At the ML-r²SCAN+rVV10 level, Ga₀.₁₁Sb₀.₀₆Se₀.₈₃ glass (remark: a learned potential made the glass) shows a ΔE_form of -0.1 eV per atom. At the ML-r²SCAN+rVV10 level, amorphous Hf72Y15Zr13 oxynitride with 47% N (remark: a learned potential made the glass) shows a ΔE_form of -2.8 eV per atom. At the ML-r²SCAN+rVV10 level, Te₀.₅₂Ti₀.₃₂Bi₀.₁₆O₁.₉₂ glass (remark: a learned potential made the glass) shows a ΔE_form of -1.8 eV per atom. At the ML-r²SCAN+rVV10 level, amorphous Al69Zr31 oxynitride with 50% N (remark: a learned potential made the glass) shows a ΔE_form of -2.3 eV per atom. At the ML-r²SCAN+rVV10 level, Sb₀.₃₈Se₀.₁₈S₀.₄₄ glass (remark: a learned potential made the glass) shows a ΔE_form of -0.2 eV per atom. According to ML-DFT (r2SCAN), Ni₀.₅₉Bi₀.₃Fe₀.₁₁ glass (remark: a learned potential made the glass) has a ΔE_form of 0.1 eV per atom. According to ML-r²SCAN+rVV10, La₀.₅₁Hf₀.₄₉O₁.₇₄₅ glass (remark: a learned potential made the glass) has a ΔE_form of -3.8 eV per atom. According to ML-r²SCAN+rVV10, amorphous Ti64Te30Ta6 oxide (remark: a learned potential made the glass) has a ΔE_form of -2.6 eV per atom.